Estimates from a network trained on simulations for materials that may not exist (not calculations).

ML-r2SCAN with HSE06 band edges run on Ag on top of GaN(000-1) (remark: this method failed a lab check) finished: p-SBH = 0.83 eV
ML-r2SCAN run on TbRhSi2 (Immm) finished: smallest intraband plasma frequency = 2.03 eV
ML-HSE06 run on monoclinic Ir2ZrBa3O9 (No. 15) finished: predicted smallest valence-to-conduction band separation at the same k-point = 1.38 eV
ML-r2SCAN run on monoclinic PtSr2Ge2 (No. 12) finished: C11 = 84 GPa